Calculated results with some random noise added

According to approximate r2SCAN, interstitial gold diffusion in disilicon dinitride oxide (Si2N2O) in Cmc21, no. 36 (orthorhombic, 1+ charge state) has a migration barrier (along [0 0 1]) of 0.69 eV.
At the approximate r2SCAN level, Vac_Hf-mediated Y_Hf diffusion in hafnium oxide (HfO2) in Pca21, no. 29 (polar orthorhombic, 5- charge state) (remark: The r2SCAN search in the smaller supercell gave a path whose top lies 0.7 eV above this path's highest saddle in that same cell; The guest and the vacancy have formal charges of one sign, so they may repel, and be kept together only by the definition) shows a migration barrier (along [0 0 1]) of 2.5 eV.
According to approximate r2SCAN, interstitial nitrogen diffusion in scandium oxide (Sc2O3) in Ia-3, no. 206 (bixbyite, 3- charge state) (remark: In r2SCAN a form with the displaced host atom further from the guest, or the host further rearranged, lies up to 0.3 eV below the lowest compact form) has a migration barrier (in all three dimensions) of 2.38 eV.
At the approximate r2SCAN level, He migration by the interstitial mechanism in HfSiO4 in I41/amd (zircon-type, charge 0) shows a migration barrier (along [0 0 1]) of 0.32 eV.
According to approximate HSE06, Vac_Y-mediated In_Y diffusion in yttrium oxyfluoride (YOF) in R-3m, no. 166 (rhombohedral, 3- charge state) has a migration barrier (within the (0 0 1) plane) of 2.69 eV.
At the approximate r2SCAN level, Vac_Co-mediated Mn_Co diffusion in cobalt disilicide (CoSi2) in Fm-3m, no. 225 (fluorite-type) (remark: The search reached its limit of time before it had tried every likely hop, so a lower path is likelier than usual) shows a migration barrier (at least along [0 1 1]) of 2.48 eV.
At the approximate r2SCAN level, Vac_C-mediated In_C diffusion in carbon (C) in Fd-3m, no. 227 (diamond-cubic, 2- charge state, unpaired electrons: 1) (remark: r2SCAN's barrier changed by -0.86 eV from the smaller supercell to the larger, so it may not be converged in the cell's size) shows a migration barrier (in all three dimensions) of 9.86 eV.
According to approximate HSE06, Vac_Al-mediated Si_Al diffusion in alumina (Al2O3) in C2/m, no. 12 (θ-phase, 2- charge state) has a migration barrier (along [0 1 0]) of 3.63 eV.
According to approximate r2SCAN, N migration by the vacancy mechanism in Y3Al5O12 in Ia-3d (garnet, on O's site, paired with a vacancy of O, charge +1) has a migration barrier (in all three dimensions) of 1.16 eV.
At the approximate r2SCAN level, interstitial aluminum diffusion in silicon carbide (SiC) in P63mc, no. 186 (4H, 1+ charge state) shows a migration barrier (within the (0 0 1) plane) of 1.15 eV.
At the approximate r2SCAN level, Vac_Mg-mediated Ca_Mg diffusion in magnesium oxide (MgO) in Fm-3m, no. 225 (rock-salt, 2- charge state) shows a migration barrier (in all three dimensions) of 1.96 eV.
According to approximate r2SCAN, Pd migration by the vacancy mechanism in TiC in Fm-3m (rock-salt, on Ti's site, paired with a vacancy of Ti) (remark: The search reached its limit of time before it had tried every likely hop, so a lower path is likelier than usual; The C atoms round a vacancy of Ti can bond to each other in many ways, of which a search meets only some) has a migration barrier (in all three dimensions) of 6.84 eV.
According to approximate r2SCAN, Vac_Y-mediated Hf_Y diffusion in yttrium oxide (Y2O3) in Ia-3, no. 206 (bixbyite, 2- charge state) has a migration barrier (in all three dimensions) of 3.2 eV.
At the approximate HSE06 level, interstitial silicon diffusion in aluminum nitride (AlN) in P63mc, no. 186 (wurtzite, neutral charge state) shows a migration barrier (within the (0 0 1) plane) of 0.9 eV.
According to approximate HSE06, Pd migration by the interstitial mechanism in ZnTe in F-43m (zinc-blende, charge 0) has a migration barrier (in all three dimensions) of 0.34 eV.
At the approximate HSE06 level, interstitial arsenic diffusion in gallium phosphide (GaP) in F-43m, no. 216 (zinc-blende, 1- charge state) shows a migration barrier (in all three dimensions) of 1.31 eV.
At the approximate r2SCAN level, interstitial molybdenum diffusion in aluminum arsenide (AlAs) in F-43m, no. 216 (zinc-blende, neutral charge state) (remark: At the highest saddle the closed shell isn't the lowest electronic state; If the spin changes on the way, to 4 unpaired electrons, the barrier in r2SCAN could be as low as 2.25 eV; If the spin changes on the way, to 4 unpaired electrons, the barrier in HSE06 could be as low as 2.22 eV; If the spin changes on the way, to 2 unpaired electrons, the barrier in r2SCAN in the smaller cell could be as low as 2.72 eV) shows a migration barrier (in all three dimensions) of 3.49 eV.
According to approximate HSE06, Si migration by the vacancy mechanism in GeO2 in P42/mnm (rutile, on Ge's site, paired with a vacancy of Ge, charge -4) has a migration barrier (along [0 0 1]) of 2.12 eV.
According to approximate r2SCAN, Zr migration by the vacancy mechanism in SnO2 in P42/mnm (rutile, on Sn's site, paired with a vacancy of Sn, charge -4) has a migration barrier (in all three dimensions) of 3.38 eV.
According to approximate r2SCAN, interstitial antimony diffusion in boron nitride (BN) in F-43m, no. 216 (zinc-blende, 3+ charge state) (remark: r2SCAN's barrier changed by -0.38 eV from the smaller supercell to the larger, so it may not be converged in the cell's size) has a migration barrier (in all three dimensions) of 6.14 eV.
At the approximate HSE06 level, Ar migration by the interstitial mechanism in SiO2 in P3221 (α-quartz, charge 0) shows a migration barrier (along [0 0 1]) of 0.16 eV.
According to approximate r2SCAN, interstitial calcium diffusion in lanthanum aluminate (LaAlO3) in R-3c, no. 167 (rhombohedral, 2+ charge state) has a migration barrier (along [1 2 -1]) of 1.51 eV.
At the approximate r2SCAN level, Vac_Zn-mediated Cu_Zn diffusion in zinc sulfide (ZnS) in F-43m, no. 216 (zinc-blende, 2- charge state, unpaired electrons: 1) shows a migration barrier (in all three dimensions) of 1.18 eV.
According to approximate HSE06, interstitial helium diffusion in tungsten diselenide (WSe2) in P63/mmc, no. 194 (bulk 2H, neutral charge state) has a migration barrier (within the (0 0 1) plane) of 0.5 eV.